# Output of a DFT surrogate for possibly hypothetical materials (not simulated directly)

According to an ML model of a dielectric-dependent hybrid + SOC, the β-Al0.75Ga1.25O3/β-Al0.75In0.25GaO3 heterojunction, (001) orientation, at the in-plane lattice constant of β-Al0.25In0.25Ga1.5O3 (remark: this method failed a lab check) has a CBO (second layer − the first layer) of -0.16 eV.

At the ML-r²SCAN level, the (001) surface of Rh3In in Pmmn shows an adsorption energy E_ads of H at the r2SCAN level of -0.61 eV.

At the ML-r2SCAN+rVV10 level, a (010)-oriented Mg2Sn(OH)6·2H2O surface in P21/c shows an IP of 5.94 eV.

According to ML-HSE06 + SOC, the In0.9375Al0.0625As/InAs0.0625P0.9375 heterojunction, (001) orientation, at the in-plane lattice constant of InP (remark: this method failed a lab check) has a CBO (second layer − the first layer) of 0.36 eV.

At the ML-r2SCAN+U+rVV10 level, MnO8P2Zn2 in P-1 (remark: without LO-TO splitting) shows a maximum zone-center phonon frequency (no LO-TO splitting) of 1135 1/cm.

According to ML-HSE06, Sr on Cs's site in CsSbH2Cl8 in P-1 (remark: further charges may be stable) has a transition level ε(0/1−) measured from the VBM of 2.80 eV.

According to ML-HSE06, CCl in Pnnm has an electronic part of the relative permittivity (ε_el) of 3.22.

According to ML-r2SCAN+rVV10, Nb9Pt4S16Se2 in P2/c has a formation energy per atom of -1.08 eV/atom.

At the ML-r²SCAN level, CrIr2Ru6 in C2/m shows a K_0 of 308 GPa.

According to ML-r²SCAN, amorphous 79.1HfO2–13.9ZrO2–7Al2O3 (mol%) (remark: a learned potential made the glass) has a low-frequency dielectric constant of 18.6.

At the ML-r2SCAN+rVV10 level, Be2HgTe3 in Cc shows a CBM effective mass of 0.41 mₑ.

According to ML-r2SCAN+rVV10, I41md NbAs(001) on R3m BaTiO3(11-20) (remark: this method failed a lab check) has an ideal work of separation (W_sep) of 2.27 J/m^2.

At the ML-r2SCAN+U level, a neutral O vacancy in SrLi10Mn18VO40 in P2 (O-rich) shows a defect formation enthalpy ΔH_f of 2.38 eV.

According to ML-r²SCAN, a neutral missing N atom in CMgNScZn in P63/mmc (N-rich) has a defect formation enthalpy ΔH_f of 3.61 eV.

According to ML-HSE06, on the structure from r2SCAN+rVV10, K4La3S8Y in R-3m has a HSE06 electronic dielectric constant of 4.32.

According to ML-r2SCAN+rVV10, a (001)-oriented Al2CdO7Sm2 surface in I4/mmm (remark: 4f levels left out) has an IP of 5.20 eV.

At the ML-r2SCAN+rVV10 level, a (110)-oriented NaS5Zn4 surface in I4/m shows a work function Φ of 5.38 eV.

At the ML-r2SCAN with HSE06's shift level, amorphous Si89Pd11 oxynitride with 19% N (remark: a learned potential made the glass; this method failed a lab check) shows an estimated Tauc gap of 4.21 eV.

According to ML-r²SCAN, Cu2PtSb6 in P-31m has a ρ(300 K) of 24.9 uOhm cm.

According to ML-r²SCAN, Sc5Ba3Bi4Hf4Te24 in P-42m has a formation energy per atom of -1.08 eV/atom.

According to ML-r2SCAN+rVV10, Pnma PdGe(111) on I4/mmm Ba2ZnN2(001) (remark: this method failed a lab check) has an ideal work of separation (W_sep) of 1.40 J/m^2.

According to ML-r2SCAN+rVV10, the FeSi-structured CoSi(110)–Pd(111) interface (remark: this method failed a lab check) has a separation work of 3.85 J/m^2.

At the ML-r²SCAN level, Al2BeGa10Li9N17Si in P-1 shows a K_0 of 147 GPa.

At the ML-r2SCAN with HSE06's shift level, amorphous Sn68Hf20As12 oxide (remark: a learned potential made the glass; this method failed a lab check) shows an estimated Tauc gap of 2.92 eV.

At the ML-r²SCAN level, amorphous Fe45Al22Co20Zr13 alloy (remark: a learned potential made the glass; the modulus is about 15% above a fully relaxed glass's) shows a Young's modulus of elasticity of 130 GPa.

At the ML-r²SCAN level, a-Si0.86La0.14O0.291N1.093 (remark: a learned potential made the glass) shows a low-frequency dielectric constant of 10.9.

At the ML model of the study of a defect (r2SCAN+rVV10, against HSE06's band edges) level, an interstitial H atom in Cu2MgSnTe4 in I-42m (remark: further charges may be stable) shows a formation energy of the defect with the Fermi level at mid-gap, under growth conditions that favour it of 1.75 eV.

According to ML-HSE06 + SOC, the GaAs0.75P0.25/Al0.5Ga0.5As0.75P0.25 heterojunction, (001) orientation, at the in-plane lattice constant of GaAs (remark: this method failed a lab check) has a CBO (second layer − the first layer) of 0.09 eV.

According to ML-r²SCAN, HgMg5O6 in C2/m (remark: without LO-TO splitting) has a maximum zone-center phonon frequency (no LO-TO splitting) of 586 1/cm.

At the ML-r2SCAN+rVV10 level, ZnGaSe2 in P-3m1 shows a m_h* of 0.49 mₑ.

According to ML-r²SCAN, CaSn2IrO8 in Cmmm has a CBM effective mass of 3.3 mₑ.

According to ML-r2SCAN with HSE06 band edges, ErPt3 on InAlP2(001) (remark: this method failed a lab check; 4f levels left out) has a barrier height Φ_Bn of 1.07 eV.